Surrogate-model predictions for real and hypothetical materials (not first-principles results):

ML-r²SCAN+rVV10 with HSE06 band edges run on P6/mmm ScB2(0001) on Pmc21 InGaN2(010) [wurtzite (10-10)] (remark: this method failed a lab check) finished: electron barrier = -0.2 eV
ML-r²SCAN+rVV10 with HSE06 band edges run on BaMoO₃(110) on top of Ge(110) (remark: this method failed a lab check) finished: electron barrier = 0.8 eV
ML-r²SCAN+rVV10 with HSE06 band edges run on Bi₃Se₄(0001) on top of PbSe(110) (remark: this method failed a lab check) finished: electron barrier = 0.1 eV
ML-r²SCAN+rVV10 with HSE06 band edges run on NiTe₂(0001) on top of AlGaN₂(100) [wurtzite (11-20)] (remark: this method failed a lab check) finished: electron barrier = 2.4 eV
ML-r²SCAN+rVV10 with HSE06 band edges run on TiN(100) on top of Lu₂O₃(100) (remark: this method failed a lab check) finished: electron barrier = 1.7 eV
ML-r²SCAN+rVV10 with HSE06 band edges run on Re(101̄1) on top of ScAlN₂(010) [wurtzite (10-10)] (remark: this method failed a lab check) finished: electron barrier = 1.8 eV
ML-r²SCAN+rVV10 with HSE06 band edges run on YPd₃(110) on top of LaP(100) (remark: this method failed a lab check) finished: electron barrier = -0.3 eV
ML-r²SCAN+rVV10 with HSE06 band edges run on P4/mmm FePd(001) on P63mc GaN(11-20) (remark: this method failed a lab check) finished: electron barrier = 1.1 eV